# Output of a DFT surrogate

Formula  Symmetry  System  Functional  Remark  Result
interface between HfSn and Si(111), with interfacial Bi  -  -  ML-r2SCAN with HSE06 band edges  this method failed a lab check  n-type Schottky barrier height 0.23 eV
La2CrO4(SeO3)2  #2  -  ML-HSE06  -  predicted VBM–CBM gap 3.50 eV
CsYO3  #148  (0001) surface plane  ML-r2SCAN  -  VBM depth below vacuum 2.57 eV
I-42d ZnCN2(110) on top of P-62m CaP(10-10)  -  -  ML-r2SCAN+rVV10 with HSE06 band edges  -  valence-band offset (film minus the substrate) -2.57 eV